Surrogate-model predictions

{"compound": "Pm-3n V3Si(100) on C2/m Pt3Si(10-1)", "method": "ML-predicted r2SCAN+rVV10", "ideal work of separation (W_sep) [J/m²]": 4.55}
{"compound": "P4₂/mnm GeO₂ (100)/R3̄c PrAlO₃ (011̄2) junction", "method": "ML-predicted r2SCAN+rVV10", "ideal work of separation (W_sep) [J/m²]": 1.2}
{"compound": "Pm3̄m MgPd (110)/P2₁/c MoO₂ (101̄) junction", "method": "ML-predicted r2SCAN+rVV10", "ideal work of separation (W_sep) [J/m²]": 1.6}
{"compound": "Pnma MoO₃ (100)/Pnma YScO₃ (100) junction", "method": "ML-predicted r2SCAN+rVV10", "ideal work of separation (W_sep) [J/m²]": 0.63}
{"compound": "P6₃/mmc V₂GaC (0001)/Pm3̄m LaSn₃ (111) junction", "method": "ML-predicted r2SCAN+rVV10", "ideal work of separation (W_sep) [J/m²]": 3.19}
{"compound": "Pt3Sn(111) on N-ended Ta2N(11−21) (ε-Fe2N structure)", "method": "ML-predicted r2SCAN+rVV10", "remark": "this method has passed no lab check, and failed one on pairs that react", "separation work [J/m²]": 2.26}
{"compound": "Pnnm OsP₂ (101)/Fm3̄m SrF₂ (110) junction", "method": "ML-predicted r2SCAN+rVV10", "ideal work of separation (W_sep) [J/m²]": 0.42}
{"compound": "Fd3̄m YNi₂ (110)/P4₂/n Nb₃Si (100) junction", "method": "ML-predicted r2SCAN+rVV10", "ideal work of separation (W_sep) [J/m²]": 4.08}
{"compound": "P4₁2₁2 Ti₅Si₄ (100)/Pnma BaH₂ (001) junction", "method": "ML-predicted r2SCAN+rVV10", "remark": "this method failed a lab check: work of separation", "ideal work of separation (W_sep) [J/m²]": 1.37}
{"compound": "P3₁12 V₆C₅ (0001)/R3̄m LiPb (101̄1) junction", "method": "ML-predicted r2SCAN+rVV10", "ideal work of separation (W_sep) [J/m²]": 1.74}
{"compound": "R-3m Sb2Te3(0001) on P63/mmc BN(0001)", "method": "ML-predicted r2SCAN+rVV10", "ideal work of separation (W_sep) [J/m²]": 0.27}
{"compound": "Pm3̄m LaSn₃ (110)/P6₃/mcm Hf₅Ge₃ (101̄0) junction", "method": "ML-predicted r2SCAN+rVV10", "ideal work of separation (W_sep) [J/m²]": 2.54}
{"compound": "P21/m ZrSe3(101) on P-3m1 SrMg2As2(0001)", "method": "ML-predicted r2SCAN+rVV10", "ideal work of separation (W_sep) [J/m²]": 0.49}
{"compound": "Pc Ag₂ZnSiS₄ (010)/P6₃/mmc TlInS₂ (0001) junction", "method": "ML-predicted r2SCAN+rVV10", "ideal work of separation (W_sep) [J/m²]": 0.35}
{"compound": "Pm-3n V3Sb(100) on Pm-3n V3Ge(111)", "method": "ML-predicted r2SCAN+rVV10", "ideal work of separation (W_sep) [J/m²]": 4.55}
{"compound": "P4/mmm Sr₂Nb₅O₉ (001)/P4̄3m Cu₃TaTe₄ (100) junction", "method": "ML-predicted r2SCAN+rVV10", "remark": "this method failed a lab check: work of separation", "ideal work of separation (W_sep) [J/m²]": 1.11}
{"compound": "Pnma Ir₂Si (001)/P4̄2₁m BaTe₃ (001) junction", "method": "ML-predicted r2SCAN+rVV10", "remark": "this method failed a lab check: work of separation", "ideal work of separation (W_sep) [J/m²]": 1.96}
{"compound": "Cmcm HfSi₂ (010)/Pnma Ni₂Ge (001) junction", "method": "ML-predicted r2SCAN+rVV10", "ideal work of separation (W_sep) [J/m²]": 4.37}
{"compound": "R3̄m B₆O (101̄1)/Fm3̄m KF (100) junction", "method": "ML-predicted r2SCAN+rVV10", "ideal work of separation (W_sep) [J/m²]": 0.89}
{"compound": "Pmmn CrSBr (001)/R3̄m KBiS₂ (112̄0) junction", "method": "ML-predicted r2SCAN+rVV10", "ideal work of separation (W_sep) [J/m²]": 0.26}
{"compound": "P6/mmm LaZn₅ (0001)/P6/mmm ThNi₂ (0001) junction", "method": "ML-predicted r2SCAN+rVV10", "ideal work of separation (W_sep) [J/m²]": 3.56}
{"compound": "Fm3̄m ScSe (100)/F4̄3m HfPdSn (100) junction", "method": "ML-predicted r2SCAN+rVV10", "remark": "this method failed a lab check: work of separation", "ideal work of separation (W_sep) [J/m²]": 1.33}
{"compound": "Pnma PdSi (101)/Fm3̄m CoSi₂ (111) junction", "method": "ML-predicted r2SCAN+rVV10", "ideal work of separation (W_sep) [J/m²]": 2.28}
{"compound": "P6422 TaSi2(10-10) on I4/m Ta4N5(001)", "method": "ML-predicted r2SCAN+rVV10", "ideal work of separation (W_sep) [J/m²]": 2.71}
{"compound": "Fm3̄m CoSi₂ (110)/Immm Ti₃B₄ (001) junction", "method": "ML-predicted r2SCAN+rVV10", "ideal work of separation (W_sep) [J/m²]": 3.69}
{"compound": "I4/mmm Ba₂ZnN₂ (101)/P4̄2₁m BaS₃ (100) junction", "method": "ML-predicted r2SCAN+rVV10", "ideal work of separation (W_sep) [J/m²]": 0.7}
{"compound": "Im3̄m Na (110)/I4/mcm Ta₂Ni (110) junction", "method": "ML-predicted r2SCAN+rVV10", "ideal work of separation (W_sep) [J/m²]": 1.49}
{"compound": "I4₁md NbAs (101)/Fm3̄m BaSe (100) junction", "method": "ML-predicted r2SCAN+rVV10", "remark": "this method failed a lab check: work of separation", "ideal work of separation (W_sep) [J/m²]": 0.84}
{"compound": "P213 CoSi(100) on I4/mmm Gd2BiO2(001)", "method": "ML-predicted r2SCAN+rVV10", "ideal work of separation (W_sep) [J/m²]": 2.45}
{"compound": "P4/mbm Ta₃B₂ (110)/P6₃/mmc Sm (0001) junction", "method": "ML-predicted r2SCAN+rVV10", "ideal work of separation (W_sep) [J/m²]": 3.58}
{"compound": "Fm3̄m Al (100)/R3̄m NaScO₂ (101̄4) junction", "method": "ML-predicted r2SCAN+rVV10", "remark": "this method failed a lab check: work of separation", "ideal work of separation (W_sep) [J/m²]": 0.68}
{"compound": "Fm3̄m BaF₂ (110)/Fm3̄m Na₂Te (111) junction", "method": "ML-predicted r2SCAN+rVV10", "ideal work of separation (W_sep) [J/m²]": 0.57}